Machine-learning estimates, not calculations

crystal & symmetry & system & theory & remark & result \\
\hline
2H-MoS2 & - & substitutional As on the Mo site complexed with substitutional Nb on the Mo site & ML-DFT-HSE06 & shallow levels aren't counted & transition level above valence band (0/-1) 0.39 eV \\
InGaZnO4 & P2/m & substitutional S on the O site complexed with a vacant Ga site, ordered alloy & estimated DFT-HSE06 & shallow levels aren't counted & transition level above valence band (0/-1) 2.42 eV \\
cubic Y2O3 & Ia-3 & vacancy of Y next to interstitial Cl & ML-predicted DFT-HSE06 & shallow levels aren't counted & transition level above valence band (0/-1) 1.57 eV \\
HfO2 & Pca21 & Lu on Hf's site next to interstitial vanadium (V, which isn't a vacancy) & ML-DFT-HSE06 & shallow levels aren't counted & transition level above valence band (+3/+2) 0.23 eV \\
β-Si3N4 & P63/m & Li on Si's site next to Mg on Si's site & ML-DFT-HSE06 & shallow levels aren't counted & transition level above valence band (-2/-3) 2.35 eV \\
4H-SiC & - & substitutional Cl on the C site complexed with substitutional S on the C site & surrogate DFT-HSE06 & shallow levels aren't counted & transition level above valence band (+1/0) 2.89 eV \\
cubic Sc2O3 & Ia-3 & substitutional Br on the O site complexed with the H interstitial & estimated DFT-HSE06 & shallow levels aren't counted & transition level above valence band (+2/0) 3.51 eV \\
hexagonal La2O3 & P-3m1 & N on O's site next to interstitial N & ML-estimated DFT-HSE06 & shallow levels aren't counted & transition level above valence band (0/-2) 3.12 eV \\
BN & F-43m & La on B's site next to Zn on B's site & ML-DFT-HSE06 & shallow levels aren't counted & transition level above valence band (+1/0) 0.88 eV \\
anatase TiO2 & I41/amd & Fe on Ti's site next to Ga on Ti's site & ML-DFT-HSE06 & shallow levels aren't counted & transition level above valence band (+2/+1) 0.54 eV \\
cubic diamond (C) & - & Zr at a substitutional site complexed with the vanadium interstitial & surrogate DFT-HSE06 & shallow levels aren't counted & transition level above valence band (+2/+1) 1.79 eV \\
monoclinic ZrO2 & P21/c & interstitial N next to interstitial O & ML-estimated DFT-HSE06 & shallow levels aren't counted & transition level above valence band (-1/-3) 3.14 eV \\
theta-Al2O3 & C2/m & Mn on Al's site next to Sb on Al's site & estimated DFT-HSE06 & shallow levels aren't counted & transition level above valence band (+3/+2) 0.83 eV \\
zinc-blende InP & - & substitutional B on the In site complexed with substitutional Si on the P site & ML-estimated DFT-HSE06 & shallow levels aren't counted & transition level above valence band (+2/-1) 0.05 eV \\
α-quartz SiO2 & - & substitutional N on the O site complexed with a vacant Si site & ML-DFT-HSE06 & shallow levels aren't counted & transition level above valence band (-3/-5) 7.15 eV \\
beta-Ga2O3 & C2/m & Cr interstitial complexed with a native O interstitial & ML-predicted DFT-HSE06 & shallow levels aren't counted & transition level above valence band (0/-1) 3.68 eV \\
cubic BAs & - & substitutional Nb on the B site complexed with a vacant As site & surrogate DFT-HSE06 & shallow levels aren't counted & transition level above valence band (+1/0) 0.79 eV \\
c-Si & - & Li interstitial complexed with the Mn interstitial & ML-DFT-HSE06 & shallow levels aren't counted & transition level above valence band (+2/+1) 0.62 eV \\
CaF2 & Fm-3m & As on F's site next to Sc on Ca's site & estimated DFT-HSE06 & shallow levels aren't counted & transition level above valence band (+5/+4) 1.99 eV \\
wurtzite AlN & P63mc & substitutional S on the N site complexed with the Cr interstitial & surrogate DFT-HSE06 & shallow levels aren't counted & transition level above valence band (+4/+3) 0.13 eV \\
zinc-blende GaAs & - & substitutional Ba on the Ga site complexed with substitutional Na on the Ga site & estimated DFT-HSE06 & shallow levels aren't counted & transition level above valence band (0/-1) 0.28 eV \\
rock-salt MgO & - & substitutional Ag on the Mg site complexed with a vacant O site & ML-DFT-HSE06 & shallow levels aren't counted & transition level above valence band (0/-1) 3.85 eV \\
cassiterite (SnO2) & - & substitutional N on the O site complexed with substitutional N on the O site & ML-estimated DFT-HSE06 & shallow levels aren't counted & transition level above valence band (0/-1) 2.6 eV \\
Cu2O & Pn-3m & substitutional Ba on the Cu site complexed with the H interstitial & surrogate DFT-HSE06 & shallow levels aren't counted & transition level above valence band (+2/+1) 0.42 eV \\